Formula, Symmetry, Case, Method, Remark, Result
"a-Te-Sb-Si-Ge-S (25 at.% Sb, 18 at.% Si, 9 at.% Ge and 9 at.% S, balance Te)", -, -, ML-HSE06, a learned potential made the glass, estimated Eg (without band tails) 1.5 eV
Al3Tl2Cu2H2S2O14, #82, -, ML-r²SCAN+rVV10, without LO-TO splitting, ω_max(Γ) 3207 cm-1
ZnW2O5, P3m1, -, ML-r²SCAN+U, -, estimated energy gap 1.2 eV
Ir(110)/1L WSSe (Se side down), -, -, ML-r²SCAN+rVV10 with HSE06 band edges, this method failed a lab check, n-type Schottky barrier height 1.1 eV
TaSi2/N-terminated diamond(110), -, -, ML-r²SCAN with HSE06 band edges, this method failed a lab check, n-type Schottky barrier height 2.5 eV
Ba3YPd4, #11, "point defect v_Y⁰, yttrium-rich environment", ML-r²SCAN, -, defect formation energy 2.7 eV
CsNdTe2, #166, -, ML-r²SCAN, -, bulk modulus K 27 GPa
Rh(001)–RuB2(210) interface, -, -, ML-r²SCAN+rVV10, this method failed a lab check, ideal work of separation (W_sep) 4.5 J/m^2